Machine-learning estimates, not calculations

| Compound | Method | Remark | Work of separation [J/m²] |
|---|---|---|---|
| P-4m2 AlGaAs2(100) [zincblende (110)] on Pmmm KAuO2(010) | ML-r²SCAN+rVV10 | - | 0.23 |
| Pm-3m PrCd(111) on P-6m2 WN(10-10) | ML-r²SCAN+rVV10 | - | 2.22 |
| Pbcn V2C(010) on R-3m RbPrSe2(0001) | ML-r²SCAN+rVV10 | this method failed a lab check: work of separation | 0.48 |
| orthorhombic TiSi(210)/orthorhombic Sr3GeO(010) | ML-r²SCAN+rVV10 | this method failed a lab check: work of separation | 1.36 |
| body-centered cubic Nb(110)/face-centered cubic Pt(110) | ML-r²SCAN+rVV10 | - | 5.57 |
| orthorhombic LiC(101)/cubic Mg3NF3(100) | ML-r²SCAN+rVV10 | - | 0.64 |
| tetragonal Ba2OTe(001)/hexagonal BN(0001) | ML-r²SCAN+rVV10 | - | 0.28 |
| cubic CaF2(110)/tetragonal Si3Ge(112) [diamond structure (110)] | ML-r²SCAN+rVV10 | - | 1.01 |